formula & space group & case & theory & remark & result \\
\hline
As49Se51 glass & - & - & an ML model of a learned potential & - & density 4.28 g/cm³ \\
amorphous Ti81P19 oxide & - & - & ML-r²SCAN+rVV10 & a learned potential made the glass & density 3.53 g/cm³ \\
(11-2)-oriented BaSn(AsO4)2 surface & C2/m & from the bulk band edges & ML-DFT (r2SCAN) & - & ionization energy 8.06 eV \\
La4Rh3 contact to SiGe(110) & - & - & ML-r²SCAN with HSE06 band edges & this method failed a lab check & electron barrier 0.64 eV \\